| Formula | Space group | Case | Method | Result |
|---|---|---|---|---|
| cubic barium calcium tungsten oxide | - | (331) slab | ML-r2SCAN | IP 4.50 eV |
| LiTlBr$_4$ | C2/m, monoclinic | - | ML-r2SCAN+rVV10 | bulk modulus B$_0$ 16.4 GPa |